Estimates for ideal, clean interfaces

At the estimated r²SCAN+rVV10 level, Sc<sub>5</sub>Ge<sub>3</sub>(10-10) on a BeTe(110) substrate (remark: this method failed a lab check: work of separation) shows a work of separation per unit area of 1.5 J m-2. According to estimated r²SCAN+rVV10, a Zr(0001)/ZrO<sub>2</sub>(210) (polar orthorhombic hafnia type) stack (remark: this method failed a lab check: a work of adhesion's change between two substrates) has an interface separation energy of 2.2 J m-2. According to estimated r²SCAN+rVV10, TaN(10-10) [P-62m] on a bcc W(110) substrate has a work of separation per unit area of 4.8 J m-2. According to estimated r²SCAN+rVV10, TmAu(110) on a Ba<sub>2</sub>Nb<sub>5</sub>O<sub>9</sub>(001) substrate has a work of separation per unit area of 1.8 J m-2. According to estimated r²SCAN+rVV10, Mo<sub>3</sub>Te<sub>4</sub>(10-11) on a BeO<sub>2</sub>H<sub>2</sub>(001) substrate (remark: this method failed a lab check: work of separation) has a work of separation per unit area of 0.3 J m-2. At the estimated r²SCAN+rVV10 level, UO<sub>3</sub>(100) on a ScF<sub>3</sub>(110) substrate shows a work of separation per unit area of 1.2 J m-2. At the estimated r²SCAN+rVV10 level, NiGe(011) on a KErTe<sub>2</sub>(10-11) substrate (remark: this method failed a lab check: work of separation) shows a work of separation per unit area of 0.7 J m-2. According to estimated r²SCAN+rVV10, SnO<sub>2</sub>(100) on a RuTe<sub>2</sub>(110) substrate has a work of separation per unit area of 0.8 J m-2. According to estimated r²SCAN+rVV10, LaOS(111) on an AgBr(110) substrate has a work of separation per unit area of 0.7 J m-2. At the estimated r²SCAN+rVV10 level, P42/n Nb3Si(100) on Fm-3m LiCl(100) (remark: this method failed a lab check: work of separation) shows a work of separation per unit area of 0.7 J m-2. According to estimated r²SCAN+rVV10, P-6m2 TaN(10-10) on Fm-3m KCl(100) (remark: this method failed a lab check: work of separation) has a work of separation per unit area of 0.3 J m-2. At the estimated r²SCAN+rVV10 level, MgSe<sub>2</sub>(100) on a BaO(100) substrate shows a work of separation per unit area of 0.5 J m-2.